Estimated by a model fitted to DFT

crystal, symmetry, case, method, binding energy (positive if they attract) (Na_Hf(-3) + N_i(+2) → Na_Hf–N_i(-1)) [eV]
monoclinic HfO2, P21/c, nearest-neighbor pair of a nitrogen interstitial and sodium on the hafnium site, ML-HSE06, 2.66